Task: estimate the ML-r²SCAN result for Ba4Mg2Tl2Ge5O17 (Cm).
Answer: Debye temperature of the mean phonon frequency 625 K